Estimates for ideal, clean interfaces

We ran estimated r2SCAN+rVV10 on tetragonal VNi$_{3}$(001) grown on TiSi2-type RuAl$_{2}$(001) (remark: this method failed a lab check: work of separation) and found that its work of separation per unit area is 4.5 J/m².

When hexagonal SrPd$_{5}$(0001) grown on trigonal CaZn$_{2}$P$_{2}$(0001) is calculated with estimated r2SCAN+rVV10 (remark: this method failed a lab check: work of separation), the work of separation per unit area is 2.27 J/m².

When F-43m LiZnN(110) on P-3m1 SnSe2(0001) is calculated with estimated r2SCAN+rVV10, the work of separation per unit area is 0.64 J/m².

When ZrO$_{2}$(001) (baddeleyite structure) covered by Pt$_{3}$Sn(111) is calculated with estimated r2SCAN+rVV10 (remark: this method failed a lab check: a work of adhesion's change between two substrates), the interface separation energy is 1.16 J/m².

We ran estimated r2SCAN+rVV10 on fcc Pt(110) grown on rhombohedral Ni$_{3}$S$_{2}$(10$\bar{1}$1) and found that its work of separation per unit area is 2.99 J/m².

When CsCl-type HoHg(111) grown on rhombohedral KNdTe$_{2}$(0001) is calculated with estimated r2SCAN+rVV10 (remark: this method failed a lab check: work of separation), the work of separation per unit area is 0.65 J/m².

When Pm-3m TbMg(100) on I4/mcm Fe2B(101) is calculated with estimated r2SCAN+rVV10, the work of separation per unit area is 3.09 J/m².

We ran estimated r2SCAN+rVV10 on Fm-3m ZrO2(111) on R-3m Bi2GeTe4(0001) and found that its work of separation per unit area is 0.33 J/m².

We ran estimated r2SCAN+rVV10 on C40 NbGe$_{2}$(0001) grown on trigonal Ti$_{3}$O(0001) and found that its work of separation per unit area is 4.68 J/m².

We ran estimated r2SCAN+rVV10 on L10 NbIr(101) grown on hexagonal MoN(11$\bar{2}$0) and found that its work of separation per unit area is 4.19 J/m².

When rhombohedral Ti$_{8}$C$_{5}$(01$\bar{1}$2) grown on zinc-blende AlSb(110) is calculated with estimated r2SCAN+rVV10 (remark: this method failed a lab check: work of separation), the work of separation per unit area is 1.81 J/m².

We ran estimated r2SCAN+rVV10 on cubic MgAu(100) grown on hexagonal Ru(10$\bar{1}$0) and found that its work of separation per unit area is 3.25 J/m².